ML-r2SCAN with HSE06 band edges predicts that a lithium dopant on a strontium site (Li_{Sr}) in trigonal Sr3Mg2Cu2As4 [P-3m1] (remark: further charges may be stable) has a (0/1−) acceptor level above the valence band of 0.0 eV.

ML-r2SCAN+rVV10 gives a (21-34) slab of rhombohedral LaI3 [R-3] a surface energy per unit area of 0.2 J/m².

ML-r²SCAN predicts that a (21-30) slab of trigonal LiBaBeO(BO3) [P31c] has a surface energy per unit area of 0.8 J/m².

ML-r2SCAN+rVV10 with HSE06 band edges predicts that ML InSe/Sb (0001) (remark: this method failed a lab check) has a Schottky barrier to the conduction band of 0.4 eV.

an ML model of a dielectric-dependent hybrid with spin–orbit coupling predicts that the Ba0.5Pb0.5TiO3/KTa0.5Nb0.5O3 heterojunction (substrate: K0.5Ag0.5NbO3(001)) (remark: this method failed a lab check) has a conduction band step from the first layer to the second layer of -0.1 eV.

ML-r2SCAN+rVV10 gives a bilayer of Nb2AgSe4 (remark: this method failed a lab check) an interfacial work of separation of 0.41 J/m².

ML-r²SCAN predicts that Cr in the Cu matrix (T = 900 K) has a grain-boundary segregation free energy ΔG_seg of -0.3 eV.

ML-r2SCAN+rVV10 predicts that an Ir (111)/Si-terminated CoSi (111) stack (remark: this method failed a lab check) has an ideal work of separation (W_sep) of 4.1 J/m².

ML-r2SCAN+rVV10 gives amorphous Hf60Ti25Y15 oxynitride with 39% N (remark: a learned potential made the glass) a modulus of elasticity of 151 GPa.

ML-r²SCAN gives a (01-18) slab of rhombohedral Nd3Y3Ag3P3Pd4 [R3m] an E_vac − E_F of 3.4 eV.

ML-r²SCAN predicts that amorphous 93ZnO–7P2O5 (mol%) (remark: a learned potential made the glass) has a static dielectric constant ε_0 of 11.

ML-r²SCAN gives a TaTc/a-ZrO2 gate stack (remark: a learned potential made the glass; this method failed a lab check) a gate electrode EWF of 4.0 eV.

ML-r²SCAN gives a (021) slab of orthorhombic Mn3Fe2S5 [Pmmn] an E_vac − E_F of 5.1 eV.

ML-r2SCAN+rVV10 with HSE06 band edges predicts that Fm-3m PbTe(100) on P63/mmc WSe2(0001) has a valence band step from the substrate to the film of 0.3 eV.

ML-r²SCAN gives triclinic Al6Fe3Sn2SbPt6 [P1] a shear elastic modulus of 53 GPa.

ML-r2SCAN+rVV10 gives a (01-11) slab of trigonal LiYCd2Te4 [P3m1] an E_vac − E_VBM of 5.3 eV.